Surrogate-model predictions

1. fluorite CaF2, F_i defect in the first coordination shell of one Sb atom in place of a host Ca atom: ML-predicted HSE06 complex binding energy, Sb_Ca(-1) + F_i(-1) → Sb_Ca–F_i(-2) -0.13 eV
2. bixbyite Y2O3, nearest-neighbor pair of an extra, interstitial nitrogen atom and a Sn_Y substitution: surrogate HSE06 reaction energy gain for Sn_Y(+1) + N_i(0) → Sn_Y–N_i(+1) 0.58 eV
3. silicon, Ag on Si's site next to As on Si's site: ML-predicted HSE06 (remark: shallow levels aren't counted) 0/-1 level relative to the VBM 0.83 eV
4. wurtzite GaN, Hf on Ga's site next to interstitial Mn: surrogate HSE06 energy released by the reaction Hf_Ga(+1) + Mn_i(0) + e⁻ → Hf_Ga–Mn_i(0) 0.34 eV
5. alpha-Al2O3 [R-3c], Mg on Al's site next to interstitial Mn: surrogate HSE06 binding energy (Fermi level at mid-gap) 0.66 eV
6. HfZrO4 [Pc], interstitial C next to interstitial Co, an ordered alloy: ML-predicted HSE06 (remark: shallow levels aren't counted) energy of the -2/-3 transition above the valence band top 5.08 eV
7. zinc-blende GaAs, S substituting for As directly beside interstitial Li: estimated HSE06 binding energy (positive if they attract) (S_As(+1) + Li_i(+1) → S_As–Li_i(+2)) -0.44 eV
8. cubic ZnSe, Cr at an interstitial site as a nearest neighbour of one N atom in place of a host Se atom: ML-HSE06 neutral binding energy 2.57 eV
9. w-AlN, Cl occupying one N site and a vacant N site on neighbouring sites: ML-predicted HSE06 (remark: shallow levels aren't counted) position of the -1/-2 level above the VBM 5.6 eV
10. C-type Sc2O3, nearest-neighbour configuration of an interstitial Cl atom and one Ti atom in place of a host Sc atom: ML-predicted HSE06 binding energy in the neutral charge state 0.98 eV
11. ZnO, N interstitial, q = -1, wurtzite: estimated r2SCAN activation energy for migration 1.56 eV
12. bulk 2H-MoS2, niobium atom occupying a molybdenum site next to a V_S vacancy: ML-estimated HSE06 (remark: shallow levels aren't counted) transition level above valence band (-1/-2) 1.34 eV
13. 4H-SiC, Pt on Si's site next to Sn on C's site: surrogate HSE06 (remark: shallow levels aren't counted) E(0/-1) − E_VBM 1.66 eV
14. diamond, empty C lattice site and Ge substituting for C on neighbouring sites: ML-HSE06 (remark: shallow levels aren't counted) -1/-2 thermodynamic level below the CBM 2.26 eV
15. zinc-blende InP, Fe on the In site paired with Y replacing an In atom: estimated HSE06 (remark: shallow levels aren't counted) transition level above valence band (0/-1) 0.73 eV
16. ferroelectric orthorhombic HfO2, nearest-neighbor pair of an extra, interstitial hydrogen atom and substitutional tin on the hafnium sublattice: ML-predicted HSE06 (remark: shallow levels aren't counted) location of ε(+1/-1) above the valence band edge 3.92 eV
17. bulk 2H-WSe2, Ti on the W site beside Mg on the W site: ML-estimated HSE06 (remark: shallow levels aren't counted) ε(-2/-3) referenced to the valence band edge 1.36 eV
18. bixbyite In2O3, S on the O site paired with an O atom at an interstitial site: estimated HSE06 binding energy (positive if they attract) (S_O(+2) + O_i(0) → S_O–O_i(+2)) 1.98 eV
19. cubic BN, La occupying one B site and the Al_B substitutional defect on neighbouring sites: ML-predicted HSE06 (remark: shallow levels aren't counted) position of the +2/+1 level above the VBM 0.26 eV
20. alpha-quartz SiO2 [P3221], calcium substituting for silicon paired with substitutional germanium on the silicon sublattice: estimated HSE06 equilibrium binding energy at the conduction band's bottom -0.54 eV
21. β-Si3N4, one Sc atom in place of a host Si atom next to an interstitial N atom: ML-predicted HSE06 (remark: shallow levels aren't counted) +1/0 transition level relative to the CBM (downward) 4.94 eV
22. 2H-WS2 [P63/mmc], one Mg atom in place of a host W atom paired with a single Y atom replacing W at nearest-neighbour distance: surrogate HSE06 pair binding energy at total charge -3 -0.35 eV
23. rutile SnO2 [P42/mnm], Sc on the Sn sublattice paired with the P-on-O substitution at nearest-neighbour distance: ML-estimated HSE06 complex binding energy, P_O(+5) + Sc_Sn(0) → P_O–Sc_Sn(+5) 2.74 eV
24. β-Ga2O3, interstitial Li paired with an extra, interstitial O atom: ML-estimated HSE06 binding energy (positive if they attract) (Fermi level at the host's own trapped hole's level) -0.18 eV